Machine-learning estimates for real and hypothetical materials.

Calculations on Tm on Sn's site in MgSnN2 in I-42d with ML-hybrid DFT (HSE06) (remark: further charges may be stable; 4f levels left out) yield a transition level above valence band (+1/0) of 0.3 eV.

Calculations on a Laᵢ center in monoclinic TaLaO₄ in P2/c, monoclinic with ML-hybrid DFT (HSE06) (remark: further charges may be stable) yield a transition level above valence band (+1/0) of 4.7 eV.

Calculations on a Br_O center in monoclinic C₁₅H₁₈O₃S in P2₁, monoclinic with ML-hybrid DFT (HSE06) (remark: further charges may be stable) yield a transition level above valence band (+1/0) of 1.6 eV.

Calculations on an I_O center in monoclinic TiGe₂O₆ in C2/c, monoclinic with ML-r²SCAN with HSE06 band edges (remark: further charges may be stable) yield a transition level above valence band (+1/0) of 4.0 eV.

With ML-r²SCAN with HSE06 band edges, we obtain for a Cl_O center in hexagonal Li₂O₂ in P6₃/mmc, hexagonal (remark: further charges may be stable) a transition level above valence band (+1/0) of 0.9 eV.

Calculations on a Hᵢ center in monoclinic BaN₆ in P2₁/m, monoclinic with ML-hybrid DFT (HSE06) (remark: further charges may be stable) yield a transition level above valence band (+1/0) of 2.4 eV.

With ML-hybrid DFT (HSE06), we obtain for Cl on Te's site in SiSeTe in Cmmm (remark: further charges may be stable) a transition level above valence band (+1/0) of 1.0 eV.

With ML-r²SCAN with HSE06 band edges, we obtain for a Te_S center in monoclinic AlTlGeS₃ in P2₁/m, monoclinic (remark: further charges may be stable) a transition level above valence band (+1/0) of 0.0 eV.

Calculations on F vacancy in RbZrF5 in Cmce with ML-DD-RSH-CAM (remark: further charges may be stable) yield a transition level above valence band (+1/0) of 8.9 eV.

Calculations on Ga on Cd's site in Ti3CdGa7SNO15 in P3m1 with ML-hybrid DFT (HSE06) (remark: further charges may be stable) yield a transition level above valence band (+1/0) of 2.9 eV.

With ML-r²SCAN with HSE06 band edges, we obtain for O vacancy in CuLa2O4 in Pnma (remark: further charges may be stable) a transition level above valence band (+1/0) of 2.3 eV.

With ML-hybrid DFT (HSE06), we obtain for a F_O center in rhombohedral GaAgO₂ in R3̄m, rhombohedral (remark: further charges may be stable) a transition level above valence band (+1/0) of 2.0 eV.

Calculations on an Al_As center in trigonal SiAs₄Te₇ in P3̄m1, trigonal with ML-hybrid DFT (HSE06) (remark: further charges may be stable) yield a transition level above valence band (+1/0) of 0.1 eV.

With ML-hybrid DFT (HSE06), we obtain for a V_O center in monoclinic Bi₄Tl₂Mn₃Hf₃O₁₈ in C2, monoclinic (remark: further charges may be stable) a transition level above valence band (+1/0) of 1.4 eV.

With ML-r²SCAN with HSE06 band edges, we obtain for a Se_Mo center in orthorhombic MoTeSe in Pnma, orthorhombic (remark: further charges may be stable) a transition level above valence band (+1/0) of 0.3 eV.

Calculations on an Agᵢ center in tetragonal ScAgTe₂ in I4̄2d, tetragonal with ML-r²SCAN+rVV10 with HSE06 band edges (remark: further charges may be stable) yield a transition level above valence band (+1/0) of 1.8 eV.

Calculations on a Zr_Mg center in cubic ZnMg₃O₄ in P4̄3m, cubic with ML-hybrid DFT (HSE06) (remark: further charges may be stable) yield a transition level above valence band (+1/0) of 4.2 eV.

With ML-DD-RSH-CAM, we obtain for Ni on Zn's site in AgZn2GaO4 in I-42m (remark: further charges may be stable) a transition level above valence band (+1/0) of 1.0 eV.

With ML-r²SCAN+rVV10 with HSE06 band edges, we obtain for a Teᵢ center in cubic SrTe in Fm3̄m, cubic (remark: further charges may be stable) a transition level above valence band (+1/0) of 0.3 eV.

With ML-PBE0, we obtain for a Si_N center in monoclinic C₄H₁₁NO₃S in P2₁/c, monoclinic (remark: further charges may be stable) a transition level above valence band (+1/0) of 3.7 eV.

Calculations on a Znᵢ center in orthorhombic Zn₃CaO₄ in Pmn2₁, orthorhombic with ML-r²SCAN with HSE06 band edges (remark: further charges may be stable) yield a transition level above valence band (+1/0) of 3.0 eV.

Calculations on a Hᵢ center in hexagonal Zn₂CuCa₂P₃ in P6₃/mmc, hexagonal with ML-hybrid DFT (HSE06) (remark: further charges may be stable) yield a transition level above valence band (+1/0) of 0.0 eV.

Calculations on Ge on Au's site in AuGe2BO6 in C2 with ML-hybrid DFT (HSE06) (remark: further charges may be stable) yield a transition level above valence band (+1/0) of 1.5 eV.

With ML-DD-RSH-CAM, we obtain for F on O's site in BaO in P63/mmc (remark: further charges may be stable) a transition level above valence band (+1/0) of 4.9 eV.

With ML-r²SCAN with HSE06 band edges, we obtain for an Oᵢ center in monoclinic Ca₄Si₂O₇F₂ in P2₁/c, monoclinic (remark: further charges may be stable) a transition level above valence band (+1/0) of 0.9 eV.

With ML-r²SCAN with HSE06 band edges, we obtain for a Cl_Se center in monoclinic RuPSe in P2₁/c, monoclinic (remark: further charges may be stable) a transition level above valence band (+1/0) of 0.4 eV.

With ML-r²SCAN+rVV10 with HSE06 band edges, we obtain for a Mg_Ga center in cubic GaP in F4̄3m, cubic (remark: further charges may be stable) a transition level above valence band (+1/0) of 0.0 eV.

Calculations on a Si_B center in orthorhombic Mg₈B₅N₁₀I in Imma, orthorhombic with ML-hybrid DFT (HSE06) (remark: further charges may be stable) yield a transition level above valence band (+1/0) of 2.2 eV.

Calculations on a Caᵢ center in cubic CaSe in Fm3̄m, cubic with ML-r²SCAN+rVV10 with HSE06 band edges (remark: further charges may be stable) yield a transition level above valence band (+1/0) of 2.9 eV.

Calculations on a F_O center in orthorhombic SnAl₄O₇ in Pmn2₁, orthorhombic with ML-r²SCAN with HSE06 band edges (remark: further charges may be stable) yield a transition level above valence band (+1/0) of 3.8 eV.

With ML-r²SCAN with HSE06 band edges, we obtain for interstitial Cu in WO3 in Pbcn (remark: further charges may be stable) a transition level above valence band (+1/0) of 2.9 eV.

With ML-DD-RSH-CAM, we obtain for a F_S center in cubic CdS in F4̄3m, cubic (remark: further charges may be stable) a transition level above valence band (+1/0) of 2.7 eV.